Within ML-DFT (r2SCAN), GaGe2TaO8 in I-4m2 is found to have a CBM effective mass of 0.9 m_e.

Within ML-r2SCAN+rVV10, InSbSe3 in P21/m is found to have a CBM effective mass of 0.3 m_e.

KNpV2O8 in C2 was studied in ML-DFT (r2SCAN), where its CBM effective mass equals 6 m_e.

Within ML-DFT (r2SCAN), LuZrO3F in Pc is found to have a CBM effective mass of 3 m_e.